Predictions of a model fitted to DFT for known or invented materials.

Task: estimate the ML-HSE result for Na$_{2}$MgRuH$_{6}$ (sodium magnesium ruthenium hydride) (Fm-3m, no. 225).
Answer: estimated band gap 3.91 eV

Task: estimate the ML-r2SCAN+rVV10 result for the (0001) facet of CsYTe$_{2}$ (cesium yttrium telluride) (R-3m, no. 166).
Answer: E$_{vac}$ − E$_{VBM}$ 1.63 eV

Task: estimate the ML-DFT-LDA result for LaZrGe$_{3}$ (lanthanum zirconium germanide) (P6$_{3}$/mmc, no. 194).
Answer: modulus of rigidity 64 GPa

Task: estimate the ML-r²SCAN result for UO_x-inserted amorphous SiO$_{2}$/HfO$_{2}$ (remark: a learned potential made the glass; this method failed a lab check; the HfO2 is largely crystalline).
Answer: Vth change -0.257 V

Q: What does ML-r2SCAN+rVV10 give for TaSiZrO$_{x}$ glass (Ta:Si:Zr = 64:26:10) (remark: a learned potential made the glass)?
A: The formation energy per atom is -3.06 eV per atom.

Task: estimate the ML-r²SCAN result for UMnBeZn4O9 (Pnnn).
Answer: modulus of rigidity 52 GPa

Q: What does ML-r²SCAN give for the (001) facet of Sr$_{3}$MnN$_{4}$ (strontium manganese nitride) (P1, no. 1)?
A: The workfunction is 2.30 eV.

Q: What does ML-HSE06 + spin-orbit coupling give for Al0.5625Ga0.4375Sb/InAs0.9375Sb0.0625 on InAs(001) (remark: this method failed a lab check)?
A: The valence band lineup (Al$_{0.5625}$Ga$_{0.4375}$Sb measured from InAs$_{0.9375}$Sb$_{0.0625}$) is 0.31 eV.

Q: What does ML-r2SCAN+rVV10 with HSE06 band edges give for Fm-3m Cu(100) on Cc Cu2SnS3(010) (remark: this method failed a lab check)?
A: The electron injection barrier is -0.07 eV.

Task: estimate the ML-r2SCAN on a learned potential's paths result for migration of the Se vacancy in BiScSe$_{3}$ (bismuth scandium selenide) (R3c, no. 161) (ion charge: -2, path: the easiest).
Answer: migration energy 0.70 eV

Task: estimate the ML-r²SCAN result for the Rh(Zr) alloy at 600 K.
Answer: GB segregation free energy -0.56 eV

Task: estimate the ML-r2SCAN+rVV10 with HSE06 band edges result for I4/m Ba2CaWO6(101) on P63/mmc MoTe2(0001).
Answer: valence band lineup (Ba$_{2}$CaWO$_{6}$ measured from MoTe$_{2}$) -0.08 eV

Task: estimate the ML-HSE result for S on Na's site in Na15B5Te6S9 (C2/c) (remark: further charges may be stable).
Answer: (0/-) acceptor level above the valence band 0.94 eV

Task: estimate the ML-r2SCAN with HSE06 band edges result for a CaGe/indium phosphide (110) Schottky junction (remark: this method failed a lab check).
Answer: electron injection barrier 0.04 eV

Task: estimate the ML-r2SCAN+rVV10 with HSE06 band edges result for monolayer HfSe2 on Tl(10-10) (remark: this method failed a lab check).
Answer: electron injection barrier 0.18 eV

Task: estimate the ML-r2SCAN+rVV10 result for Im-3m Li(110) on Fm-3m NiSi2(111) (remark: this method failed a lab check).
Answer: ideal work of separation (W$_{sep}$) 2.09 J m-2

Q: What does ML-r2SCAN+rVV10 give for hexagonal cobalt(10-11) on a CoGa(110) substrate (remark: this method failed a lab check)?
A: The ideal work of separation (W$_{sep}$) is 4.20 J m-2.

Task: estimate the ML-r2SCAN+rVV10 result for BL PtSe (remark: this method failed a lab check).
Answer: work of adhesion (W$_{ad}$) 0.582 J m-2

Q: What does ML-r2SCAN+rVV10 with HSE06 band edges give for a substitutional iron impurity at the terbium site in orthorhombic CsTbZnSe<sub>3</sub> (Cmcm) (in the growth that favours it most) (remark: further charges may be stable)?
A: The defect formation energy E^f for a mid-gap Fermi level is 0.78 eV.

Q: What does ML-r²SCAN give for Ta3Au on GaN(000-1)?
A: The interfacial energy is 0.75 J m-2.

Q: What does ML-r²SCAN give for titanium phosphorus bismuth oxide glass (P/(Ti+P+Bi) = 0.16, Bi/(Ti+P+Bi) = 0.06) (remark: a learned potential made the glass)?
A: The dielectric constant κ (static) is 23.1.

Q: What does ML-r²SCAN give for AlCF7 (P21/m)?
A: The static dielectric constant ε$_{0}$ is 3.77.

Task: estimate the ML-r²SCAN result for Li$_{2}$PbO$_{2}$ (lithium lead oxide) (C2/c, no. 15).
Answer: effective mass of a hole (m*$_{h}$) 1.75 m_0

Q: What does ML-r2SCAN+rVV10 with HSE06 band edges give for the lead(001)–calcium fluoride (111) interface?
A: The electron injection barrier is 3.69 eV.